Estimates, from a fitted model

For each compound: ML-estimated shear modulus [GPa]; ML-estimated thermal conductivity [W/(m K)]; ML-estimated volume per atom [Å³ per atom]; ML-estimated melting point T_m [K]; ML-estimated Debye characteristic temperature [K]
Zn0.74Fe0.18Mg0.08Co0.25Al1.75O4: 90 6.8 9.73 1901 710
Cu0.95Fe0.05: 50 137 11.85 1198 340
CrI4O11: 24 1.77 14.70 844 270
Bi0.93Sb0.07 [R-3m, rhombohedral]: 13 7.5 34.8 555 120
AlGe: 40 10.3 20.3 829 350
Re0.3W0.7C: 290 61 10.25 3065 630
Ge0.01Sn0.99: 19 46.1 28.9 488 200
Al0.48Zn0.32Co6.32W0.88: 90 16.7 11.63 1442 430
SnMgF4: 22 1.68 14.20 773 310
Ge2As2O: 21 4.44 21.5 956 250
Sc1.6Tm0.4O3: 90 5.7 11.99 2504 600
Yb0.9Zr0.1: 11 1.18 37.9 1036 120
TaSbTm2O8: 77 2.40 12.25 2083 420
Pd2MnTi: 44 18.2 15.20 1616 280
Zr2.75Ni2Sb0.25: 51 7.0 17.60 1645 300
CoGaKF6: 27 2.12 13.75 1113 370
RbReP2S8: 10 1.48 24.8 928 190
CrTa3O9: 100 2.82 11.48 2125 460